Calculated results with some random noise added

{"compound": "α-quartz silicon(IV) oxide", "space_group": "No. 154", "system": "complex formed by a B-for-Si substitution and a Ga-for-Si substitution", "method": "approximate DFT-HSE06", "binding energy (positive if they attract) (Fermi level at mid-gap) [eV]": -0.76}
{"compound": "orthorhombic disilicon dinitride oxide", "space_group": "No. 36", "system": "complex formed by H in an interstitial position and H in an interstitial position", "method": "approximate DFT-HSE06", "remark": "the host may rearrange around H_i–H_i(-2)", "binding energy (positive if they attract) (Fermi level at the conduction band's bottom) [eV]": -0.54}
{"compound": "monoclinic hafnium(IV) oxide", "system": "diffusion of interstitial K, charge state +1", "method": "approximate DFT-r2SCAN", "migration barrier (along [0 1 0]) [eV]": 2.31}
{"compound": "B4 zinc monoxide", "system": "complex formed by a Ga-for-Zn substitution and an O vacancy defect", "method": "approximate DFT-HSE06", "binding energy (positive if they attract) (between neutral defects) [eV]": -0.66}
{"compound": "β-Ga2O3", "space_group": "C2/m", "system": "Si on Ga's site next to a vacancy of O", "method": "approximate DFT-HSE06", "binding energy (positive if they attract) (Si_Ga(+1) + v_O(0) → Si_Ga–v_O(+1)) [eV]": -1.14}
{"compound": "α-quartz germanium(IV) oxide", "system": "Ge vacancy defect", "method": "approximate DFT-HSE06", "remark": "v_Ge(-4) may not be converged; v_Ge can rearrange into a lower defect", "transition level above valence band (-2/-4) [eV]": 4.33}
{"compound": "4H-carborundum", "system": "complex formed by a C antisite on the Si site and a S-for-C substitution", "method": "approximate DFT-HSE06", "remark": "C_Si–S_C(+2) can rearrange into a lower defect; C_Si–S_C can rearrange into a lower defect", "binding energy (positive if they attract) (C_Si(0) + S_C(+2) → C_Si–S_C(+2)) [eV]": 0.66}
{"compound": "GaN", "space_group": "P63mc", "system": "Ti migration by the vacancy mechanism, wurtzite, on Ga's site, paired with a vacancy of Ga, charge -2", "method": "approximate DFT-r2SCAN", "migration barrier (within the (0 0 1) plane) [eV]": 2.51}
{"compound": "elemental silicon-I", "system": "complex formed by a substitutional Au atom and a substitutional P atom", "method": "approximate DFT-HSE06", "transition level above valence band (+1/0) [eV]": 0.26}
{"compound": "hexagonal lanthanum sesquioxide", "space_group": "No. 164", "system": "complex formed by a Hf-for-La substitution and a La vacancy defect", "method": "approximate DFT-HSE06", "transition level above valence band (-2/-3) [eV]": 5.1}
{"compound": "theta-Al2O3", "space_group": "C2/m", "system": "Hf on Al's site next to a vacancy of O", "method": "approximate DFT-HSE06", "binding energy (positive if they attract) (between neutral defects) [eV]": 0.47}
{"compound": "beta-trisilicon tetranitride", "system": "complex formed by a Ge-for-Si substitution and a Si antisite on the N site", "method": "approximate DFT-HSE06", "remark": "Ge_Si–Si_N can rearrange into a lower defect", "transition level above valence band (+3/+2) [eV]": 0.79}